AlGaAs (50% Al)–AlGaAs (12.5% Al) heterointerface, strained to GaAs₀.₆₈₇₅Sb₀.₃₁₂₅ (001)
functional: ML-HSE06 + SOC
remark: this method failed a lab check
CBM of the second layer relative to the first layer: -0.37 eV

monoclinic VGaCo₆O₁₀(20-1) surface in C2/m
functional: ML-r2SCAN+U+rVV10
ionization potential: 5.10 eV

monoclinic La₂MgGeO₆ in P2₁/c
functional: ML-HSE06, on the structure from r2SCAN+U
electronic dielectric constant: 4.12

orthorhombic LaY₂ScSb₄Se₁₂ in Pmn2₁
functional: ML-r2SCAN+rVV10
mh*: 0.72 m₀